Machine-learning estimates, not calculations

With estimated HSE06, we obtain for the Fe_Hf-In_Hf pair in monoclinic HfO2 (remark: shallow levels aren't counted) a +1/0 transition level relative to the CBM (downward) of 5.14 eV.

Calculations on Al_Ru + V_Ru complex in hcp Ru with ML-estimated r2SCAN yield a kinetic barrier to long-range diffusion of 2.12 eV.

Calculations on one C atom in place of a host Al atom directly beside the F-on-O substitution in θ-Al2O3 (space group C2/m) with ML-estimated HSE06 (remark: shallow levels aren't counted) yield a transition level below conduction band (+2/+1) of 2.59 eV.

Calculations on C on Zn's site next to a vacancy of Zn in wurtzite ZnO with ML-HSE06 yield a binding energy (positive if they attract) (C_Zn(+2) + v_Zn(-2) → C_Zn–v_Zn(0)) of 2.7 eV.

Calculations on Ca on Zr's site next to interstitial Fe in monoclinic ZrO2 with estimated HSE06 yield a binding energy of the neutral pair of 4.77 eV.

Calculations on one F atom in place of a host C atom in the first coordination shell of the P-on-C substitution in diamond with estimated HSE06 (remark: shallow levels aren't counted) yield a transition level above valence band (0/-1) of 2.9 eV.

Calculations on Pt(i) with charge +4 in TiO2 (space group I41/amd) (anatase) with estimated HSE06 yield a hopping barrier for long-range diffusion of 1.84 eV.

Calculations on Ga on the Si sublattice adjacent to one Cr atom in an interstitial position in 4H-SiC with ML-estimated HSE06 yield a binding energy (positive if they attract) (Fermi level at the valence band's top) of 1.18 eV.

Calculations on a nearest-neighbor pair of a F atom occupying a N site and B on the N site in h-BN with ML-predicted HSE06 (remark: shallow levels aren't counted) yield a +2/+1 charge-state transition energy above the VBM of 1.13 eV.

With estimated HSE06, we obtain for substitutional Te on the N sublattice next to an extra, interstitial Na atom in wurtzite AlN a complex binding energy, Te_N(-1) + Na_i(+1) → Te_N–Na_i(0) of 1.47 eV.

With ML-HSE06, we obtain for K substituting for Ga next to Zr at a site normally held by Ga in α-GaN (remark: shallow levels aren't counted) a ε(0/-1) above the valence band maximum of 0.99 eV.

With surrogate HSE06, we obtain for the Zr_Mo substitutional defect paired with the Ca_Mo substitutional defect at nearest-neighbour distance in bulk 2H-MoS2 a complex binding energy with E_F at the conduction band's bottom of -1.39 eV.